# Values estimated by a neural network for real and hypothetical materials (not first-principles results)

AlY₆N (R-3); ML-DFT (r2SCAN); shear modulus: 31.4 GPa
Cd₂Fe₂Nd (I4/mmm); ML-DFT (r2SCAN); shear modulus: 26.8 GPa
CuGeF₆ (C2/m); ML-DFT (r2SCAN); shear modulus: 26.2 GPa
Rh₂Se₃ (R-3); ML-r2SCAN+rVV10; shear modulus: 55 GPa